# A fitted model's guesses for real and hypothetical materials (not simulated directly)

With ML-r2SCAN+U, we obtain for Ca2 Hf1 O6 W1 in P21/c an elastic shear modulus of 82 GPa. With ML-DFT (r2SCAN), we obtain for a dilute Si solute in In in I4/mmm a solution energy referenced to the solute's elemental chemical potential of 1.24 eV. Calculations on a V_{As} center in As4 Ge3 in P-43m with ML-DD-RSH-CAM (remark: further charges may be stable) yield a transition level ε(0/+) measured from the VBM of 0.16 eV. Calculations on F-43m InSb(110) on Pbcn CaNb2O6(010) with ML-r2SCAN+rVV10 (remark: this method failed a lab check) yield an ideal work of separation of 0.40 J/m^2. Calculations on amorphous Sn–Ge–As–Te (30 at.% Sn, 19 at.% Ge, 24 at.% As and 27 at.% Te) with ML-r2SCAN with HSE06's shift (remark: a learned potential made the glass; this method failed a lab check) yield an estimated band gap energy by the Tauc method of 0.27 eV. Calculations on rock salt-type LiCl(110) covered by Ta(110) with ML-r2SCAN+rVV10 with HSE06 band edges yield an electron injection barrier of 3.00 eV. With ML-DFT (r2SCAN), we obtain for VN on F-terminated diamond(110) an energy per unit interface area of -3.84 J/m^2. With ML-DFT (r2SCAN), we obtain for the (0001) surface plane of Cu1 Sb1 Sc1 in P-6m2 a surface energy per unit area of 1.12 J/m^2.